Estimates, from a fitted model

Columns: ML-estimated heat of formation [eV atom⁻¹]; ML-estimated Debye temperature Θ_D [kelvins]; ML-estimated room-temperature thermal conductivity [W/(m K)]
ErBrO is -3.28 230 3.73
HoAlTe₃ is -1.09 170 0.96
Zn₀.₉₂Cd₀.₀₈O is -1.75 400 13.8
Fe₂Ge₃O₈ is -1.83 520 4.93
CaSc₂Se₄O₁₂ is -2.05 310 1.79
Nd2MnO2 is -2.53 330 5.3
Rb₂NiBr₄ is -1.44 130 0.77
Al2ZrCl2O4 is -3.17 480 5.4
Nb₂Ge₃ is -0.40 440 9.3
Sb₄O₅ is -1.42 260 2.97
Ir₈Sb is -0.03 330 24.5
Ba₂NiCrO₆ is -2.35 370 2.11
Sr₂Ba₂TeBr₂O₆ (No. 14) is -2.61 270 1.09
Cu₂Au is -0.07 260 198
Li5TeAsO4 is -1.84 370 1.84
HoCa is -0.02 190 29.2